# ML estimates for known or invented materials

ML-r²SCAN run on Ba2PdAgGa (P4/nmm) finished: interband ε2 (5 eV) = 3.75
ML-r²SCAN run on Al6Pd2RuPt17Rh2 (P4/mmm) finished: interband ε2 (5 eV) = 5.93
ML-r2SCAN+rVV10 run on La3PTe2 (P4mm) finished: interband ε2 (5 eV) = 9.3
ML-r²SCAN run on CaCuAgAs2 (P4/nmm) finished: interband ε2 (5 eV) = 7.78
ML-r²SCAN run on ordered Hf0.5Ti0.5Pt2Al (P4/mmm) finished: interband ε2 (5 eV) = 12.0
ML-r²SCAN run on YAl4Ga (P4/mmm) finished: interband ε2 (5 eV) = 4.83
ML-r²SCAN run on FeZrN4Zn2 (P4/mmm) finished: interband ε2 (5 eV) = 6.56
ML-r2SCAN+rVV10 run on BaTl5Zn2Sb2As (Cm) finished: interband ε2 (5 eV) = 5.61